Estimates for ideal, clean interfaces

Within surrogate r2SCAN+rVV10, NbC(001) with a CoAl(110) overlayer (remark: this method has passed no lab check, and failed one on pairs that react) is found to have a W_sep of 2.67 J/m2. Pm-3m ZrRh3(111) on P4/mmm MnPt(101) was studied in surrogate r2SCAN+rVV10, where its W_sep equals 4.43 J/m2. CoAl(110) on SrF2(110) (fluorite structure) was studied in surrogate r2SCAN+rVV10 (remark: this method failed a lab check: a work of adhesion's change between two substrates), where its W_sep equals 0.46 J/m2. Within surrogate r2SCAN+rVV10, orthorhombic TiB(101) on orthorhombic Nb₂C(201) is found to have a W_sep of 6.52 J/m2. hexagonal Tb(0001) on cubic Al(111) was studied in surrogate r2SCAN+rVV10, where its W_sep equals 2.59 J/m2. Within surrogate r2SCAN+rVV10, tetragonal TiAl₃(001) on cubic Co₂MnAl(100) is found to have a W_sep of 5.07 J/m2. Within surrogate r2SCAN+rVV10, Pm-3m MgAu(111) on R-3m Bi(0001) is found to have a W_sep of 0.93 J/m2. P2/c ZnWO4(010) on R-3c GaBO3(10-11) was studied in surrogate r2SCAN+rVV10, where its W_sep equals 0.9 J/m2. Within surrogate r2SCAN+rVV10, Fm-3m PaN(100) on I4/mmm Pt2Si(101) is found to have a W_sep of 3.1 J/m2. cubic TiCoSb(100) on cubic CsAu(110) was studied in surrogate r2SCAN+rVV10, where its W_sep equals 1.07 J/m2. Within surrogate r2SCAN+rVV10, cubic Pt(110) on orthorhombic LaGaO₃(001) (remark: this method failed a lab check: work of separation) is found to have a W_sep of 1.91 J/m2. C-terminated Ti₃AlC(001) with a Zn(0001) overlayer was studied in surrogate r2SCAN+rVV10 (remark: this method has passed no lab check, and failed one on pairs that react), where its W_sep equals 2.24 J/m2.